Estimates for ideal, clean interfaces

P63/mcm Y5Si3(10-10) on P63/mmc SrAgP(10-10) | ML-predicted r²SCAN+rVV10 (remark: this method failed a lab check: work of separation) | work of separation 1.67 J m-2
Ti8C5(01-12)/TiC(100) interface | ML-predicted r²SCAN+rVV10 | work of separation 4.48 J m-2
MgCu2(100)/CoPt(100) interface | ML-predicted r²SCAN+rVV10 | work of separation 3.49 J m-2
Nd(0001)/NbBO4(100) interface | ML-predicted r²SCAN+rVV10 (remark: this method failed a lab check: work of separation) | work of separation 2.55 J m-2